Values estimated by a neural network for possibly hypothetical materials (not calculations).

1. La8Sc7AlO24(021) slab (space group #2): ML-r2SCAN meta-GGA ionization energy 6.03 eV
2. Ge2ON2(141) slab (space group #44): ML-r²SCAN+rVV10 ionization energy 6.66 eV